Note: every value here is a machine-learned estimate of the named method's result; none was calculated or measured. Some random noise has been added.

We report the ML-predicted hybrid DFT (HSE06) binding energy (separated minus paired, all defects neutral) for a defect pair in MoTe2 monolayer with an added tungsten atom on top of the layer next to substitutional aluminum on the Te site as 0.2 eV.
For a substitutional Re dopant paired with an O interstitial in elemental silicon (Si), the binding energy of the complex (neutral defects, energy released on pairing) expected from ML-predicted hybrid DFT (HSE06) is 0.1 eV.
What does ML-predicted hybrid DFT (HSE06) give for the binding energy Eb (> 0 is attractive) for neutral pair from neutral constituents of the N–Pd complex (NSi–PdSi) in silicon? 1.8 eV.
This section concerns Cu on Ge's site next to H on Si's site in zinc-blende SiGe (F-43m, an ordered alloy), whose binding energy (positive if they attract) (between neutral defects) in ML-predicted hybrid DFT (HSE06) is 1.9 eV.
The ML-predicted hybrid DFT (HSE06) prediction for the binding energy (isolated defects minus complex) for neutral pair from neutral constituents of the Br-Ga pair (Br_{Si}–Ga_{Ge}) in zinc-blende SiGe (modeled as an ordered alloy) is 2.1 eV.
For ruthenium on the silicon site neighboring a hafnium interstitial defect (Ru_Si–Hfᵢ) in zinc-blende Si₀.₅Ge₀.₅ (F4̄3m, ordered alloy phase), we find the ML-predicted hybrid DFT (HSE06) binding energy (positive if they attract) (between neutral defects) to be 2.1 eV.
Note on an interface holding 0.15 ML of fluorine between Re(0001) and tugarinovite-structured MoO2(-101) (remark: not checked against measurements): film-substrate work of separation (including relaxation, with the impurity remaining on the surface where it is more stable) with ML-predicted DFT (r2SCAN) is 1.8 J/m².
System: the Os(0001)/Fe2P-structured Pd2Si(11-21) junction incorporating titanium at 0.38 monolayer coverage (remark: this method has passed no lab check, and failed one on pairs that react); functional: ML-predicted r²SCAN+rVV10; work of adhesion (energy per area to part the interface into relaxed surfaces, leaving the impurity where the energy is lower): 3.92 J/m².
The ML-predicted DFT (r2SCAN) functional places the segregation energy (energy change on moving the dopant from inside the semiconductor to its most stable interface site) for the a-Ga2O3/Si(001) interface with an interstitial iron atom (remark: an idealized interface; a learned potential made the glass) at about 0.2 eV.
When an extra zirconium atom between lattice sites in the interfacial region of Y3Ge5/Si(111) (remark: an idealized interface) is treated with ML-predicted DFT (r2SCAN), the segregation energy (final minus initial energy as the dopant leaves the semiconductor interior for the best interface site) is -0.5 eV.
ML-predicted hybrid DFT (HSE06) | Ga$_\text{Si}$-Sn$_\text{Si}$ in Si | E$_b$ for neutral defects (energy released on pairing) | 0.3 eV
Applied to a W dopant on a Ge site complexed with an interstitial Co atom (W_Ge–Co_i) in zinc-blende GeSi (alloy in an ordered configuration), ML-predicted hybrid DFT (HSE06) gives the binding energy (positive if they attract) (between neutral defects) as about 1.4 eV.
The table lists the ML-predicted DFT (r2SCAN) relaxed work of adhesion for the NiAl(110)/γ-LiAlO2-structured LiAlO2(100) junction incorporating 5.5 boron atoms per square nanometre (remark: not checked against measurements) as 0.3 J/m².
The ML-predicted hybrid DFT (HSE06) functional places the pair stabilization energy (energy saved by combining two neutral defects into a neutral complex) for the nearest-neighbour configuration of an extra chlorine atom on the monolayer and zinc substituting for Te in MoTe2 monolayer at about 2.8 eV.
For the Eb (positive = bound) for neutral defects for a substitutional S impurity paired with a Sc interstitial defect in diamond cubic Si, the ML-predicted hybrid DFT (HSE06) value is about 1.3 eV.
At the ML-predicted hybrid DFT (HSE06) level, the binding energy (positive if they attract) (between neutral defects) for the (Ta<sub>Ge</sub> + Hf<sub>i</sub>) complex in zinc-blende Si<sub>0.5</sub>Ge<sub>0.5</sub> (F-43m, #216, ordered alloy phase) is 1.7 eV.
In ML-predicted hybrid DFT (HSE06), the binding energy Eb for neutral defects (energy released on pairing) associated with the copper–cobalt complex (Cu_Ge–Coᵢ) in Ge is about 1.9 eV.
